Estimates, from a fitted model

For each compound: ML-estimated bandgap [eV]; ML-estimated volume per atom [Å³]; ML-estimated bulk modulus B [GPa]
Ba<sub>2</sub>CdSb<sub>2</sub>: 0.75 36.9 34
AgNdGeSe4: 1.76 25.2 43
Cr<sub>0.1</sub>Bi<sub>1.9</sub>SnSe<sub>4</sub> (R-3m, No. 166): 0.46 27.5 42
Lu<sub>0.3</sub>Nd<sub>0.7</sub>VO<sub>4</sub>: 3.54 13.98 120
AsK<sub>3</sub>Mo<sub>12</sub>O<sub>40</sub>: 2.19 14.21 53
N<sub>2.55</sub>Cl<sub>0.45</sub>H<sub>2</sub>O (P-1, No. 2): 4.23 11.13 12
GeSe<sub>0.99</sub>S<sub>0.01</sub>: 1.18 22.9 36
Bi1.5Sb0.5Te3 (R3m): 0.14 33.1 38